A fitted model's guesses for materials that may not exist (not first-principles results):

Q: What does ML-DFT (r2SCAN) give for La3CoAg [P21/c]?
A: The electrical resistivity times electron MFP is 32.5 ×10⁻¹⁶ Ω m².

Task: estimate the ML-DFT (r2SCAN) result for Al3Ni8GePdRh3 [P4/mmm].
Answer: electrical resistivity times electron MFP 13.4 ×10⁻¹⁶ Ω m²

Task: estimate the ML-DFT (r2SCAN) result for TiPdAu4 [C2/m].
Answer: electrical resistivity times electron MFP 20.7 ×10⁻¹⁶ Ω m²

Q: What does ML-DFT (r2SCAN) give for TaMg4 [I4/mmm]?
A: The electrical resistivity times electron MFP is 15.3 ×10⁻¹⁶ Ω m².

Task: estimate the ML-DFT (r2SCAN) result for Ca3Y3Sc8 [P213].
Answer: electrical resistivity times electron MFP 50.0 ×10⁻¹⁶ Ω m²

Q: What does ML-DFT (r2SCAN) give for Ba2PdAg4Sb3 [P-4m2]?
A: The electrical resistivity times electron MFP is 29.6 ×10⁻¹⁶ Ω m².

Q: What does ML-DFT (r2SCAN) give for Zn15Cu6Ni2Ir28Pt3 [R3m]?
A: The electrical resistivity times electron MFP is 12.8 ×10⁻¹⁶ Ω m².

Task: estimate the ML-DFT (r2SCAN) result for LaIrCd2 [Cmcm].
Answer: electrical resistivity times electron MFP 19.6 ×10⁻¹⁶ Ω m²

Task: estimate the ML-DFT (r2SCAN) result for Zr3ScNi4B13 [P42/nmc].
Answer: electrical resistivity times electron MFP 20.5 ×10⁻¹⁶ Ω m²

Task: estimate the ML-DFT (r2SCAN) result for K4Sc2Al14In2C [P6322].
Answer: electrical resistivity times electron MFP 31.8 ×10⁻¹⁶ Ω m²

Task: estimate the ML-DFT (r2SCAN) result for Al6Ni3Pd2PtRh12 [R3m].
Answer: electrical resistivity times electron MFP 13.9 ×10⁻¹⁶ Ω m²

Q: What does ML-DFT (r2SCAN) give for GaCuB3 [Cmmm]?
A: The electrical resistivity times electron MFP is 17.4 ×10⁻¹⁶ Ω m².

Task: estimate the ML-DFT (r2SCAN) result for Mg14ZnBi [Amm2].
Answer: electrical resistivity times electron MFP 16.8 ×10⁻¹⁶ Ω m²

Q: What does ML-DFT (r2SCAN) give for Ba2AgGa5 [Cmcm]?
A: The electrical resistivity times electron MFP is 33.5 ×10⁻¹⁶ Ω m².

Q: What does ML-DFT (r2SCAN) give for YCuRh [Cmcm]?
A: The electrical resistivity times electron MFP is 15.0 ×10⁻¹⁶ Ω m².

Task: estimate the ML-DFT (r2SCAN) result for V2ScCoIr2Ga2 [P4/mmm].
Answer: electrical resistivity times electron MFP 32.4 ×10⁻¹⁶ Ω m²

Q: What does ML-r2SCAN+rVV10 give for Mn2Bi3 [C2/m]?
A: The electrical resistivity times electron MFP is 21.6 ×10⁻¹⁶ Ω m².

Q: What does ML-DFT (r2SCAN) give for Ca8Rh3Pt2 [Cmmm]?
A: The electrical resistivity times electron MFP is 31.2 ×10⁻¹⁶ Ω m².

Task: estimate the ML-DFT (r2SCAN) result for Mg5S4 [I-42m].
Answer: electrical resistivity times electron MFP 44.8 ×10⁻¹⁶ Ω m²

Q: What does ML-DFT (r2SCAN) give for Hf7V8In2Ge2N5 [F-43m]?
A: The electrical resistivity times electron MFP is 40.2 ×10⁻¹⁶ Ω m².

Task: estimate the ML-DFT (r2SCAN) result for Fe10IrOsRu8 [P-6m2].
Answer: electrical resistivity times electron MFP 15.1 ×10⁻¹⁶ Ω m²

Q: What does ML-DFT (r2SCAN) give for SrCu4Ge12 [Im-3]?
A: The electrical resistivity times electron MFP is 27.1 ×10⁻¹⁶ Ω m².

Task: estimate the ML-DFT (r2SCAN) result for Dy2MgGa19Au6 [R-3c].
Answer: electrical resistivity times electron MFP 22.4 ×10⁻¹⁶ Ω m²

Q: What does ML-DFT (r2SCAN) give for Sc2Ni2Ge [Immm]?
A: The electrical resistivity times electron MFP is 14.0 ×10⁻¹⁶ Ω m².